Machine-learning estimates.

Na2Fe3CoAg21F41 in R3 by ML-r²SCAN+U+rVV10 → plasma energy ħω_p 0.4 eV